## Y2ScCrNi2Pd6(0001) surface (R3m)
ML-r2SCAN results
surface energy: 1.53 J/m2

## K3AsO4 (C2/c)
ML-HSE06 results
electronic permittivity: 2.38